At the ML-r²SCAN level, La3Zn4In7 (space group #12) shows an estimated band gap of 0.00 eV.

At the ML-r²SCAN level, a film of Pt3Y on amorphous ZrO2 (remark: a learned potential made the glass; this method failed a lab check) shows an effective metal work function of 4.41 eV.

According to an ML model of a dielectric-dependent hybrid + SOC, the BaTiO3/Ba0.5Pb0.5SnO3 heterojunction, coherently strained to (001)-oriented LaAl0.25Sc0.75O3 (remark: this method failed a lab check) has a valence-band edge of BaTiO3 above that of Ba0.5Pb0.5SnO3 of 0.25 eV.

At the ML-r2SCAN with HSE06 band edges level, Sn incorporated on the Y sublattice in YCuSe2 (space group #12) (in the growth regime where the defect forms most readily) (remark: further charges may be stable) shows a defect formation energy E^f for a mid-gap Fermi level of 0.62 eV.